According to ML-r²SCAN+rVV10, RbIn5Te8 (I-4m2) has a θ_Debye of 149 K.
At the ML-r2SCAN level, MgGd3Co4 (R-3m) shows a θ_Debye of 279 K.
At the ML-r2SCAN level, BaSr2Si3O9 (P-1) shows a θ_Debye of 410 K.
According to ML-r2SCAN, LaYNb3B6 (P-62m) has a θ_Debye of 613 K.
According to ML-r²SCAN+rVV10, C10H16ClIn3 (Cc) has a θ_Debye of 226 K.
According to ML-r²SCAN+rVV10, Li2MgB4C16N16 (P-1) has a θ_Debye of 297 K.
At the ML-r2SCAN level, TiCrZn4 (Pbam) shows a θ_Debye of 391 K.
According to ML-r2SCAN, BaSr4MoN4 (C2/c) has a θ_Debye of 215 K.